Estimates from a network trained on simulations for possibly hypothetical materials

Crystal, Space group, Method, rms band velocity at the Fermi level [×10⁵ m/s]
tetragonal Nb₅V₄Al, P4/mmm, ML-r2SCAN, 2.9
Zr12InGe2Au, P-3, ML-r2SCAN, 2.3
tetragonal Ga₂VAu₅Si₂, P4/mbm, ML-r2SCAN, 4.7
YPtCu4, F-43m, ML-r2SCAN, 4.0